{"formula": "La₂Pd₂O₅(110) covered by PdCoO₂(01-12)", "xc": "ML-r²SCAN+rVV10 with HSE06 band edges", "remark": "this method failed a lab check", "n-type Schottky barrier [eV]": 1.5}
{"formula": "silicon carbide (110) (F-43m) covered by δ-NbN(100)", "xc": "ML-r²SCAN+rVV10 with HSE06 band edges", "remark": "this method failed a lab check", "n-type Schottky barrier [eV]": 0.8}